Estimates for ideal, clean interfaces

[ML-predicted r2SCAN+rVV10] Nb3Sn(100)/cubic GeTe(100) interface (remark: this method failed a lab check: work of separation): work of separation = 2.41 J/m²
[ML-predicted r2SCAN+rVV10] Co2MnGa(110)/KZnF3(110) interface (remark: this method failed a lab check: work of separation): work of separation = 0.96 J/m²
[ML-predicted r2SCAN+rVV10] ferroelectric orthorhombic HfO2(210)/ZnGa2O4(111) interface: work of separation = 2.31 J/m²
[ML-predicted r2SCAN+rVV10] Tl(0001)–Zr-terminated orthorhombic perovskite-structured SrZrO3(010) interface (remark: this method failed a lab check: a work of adhesion's change between two substrates): work of separation = 0.61 J/m²
[ML-predicted r2SCAN+rVV10] ZrGe(001)/PtSi(101) interface: work of separation = 2.63 J/m²
[ML-predicted r2SCAN+rVV10] FeCo(110)/HfS2(0001) interface (remark: this method failed a lab check: work of separation): work of separation = 1.32 J/m²
[ML-predicted r2SCAN+rVV10] Fm-3m HfN(100) on Ia-3 Pr2O3(110) (remark: this method failed a lab check: work of separation): work of separation = 1.66 J/m²
[ML-predicted r2SCAN+rVV10] TiC(100)/RuGa2(001) interface (remark: this method failed a lab check: work of separation): work of separation = 2.38 J/m²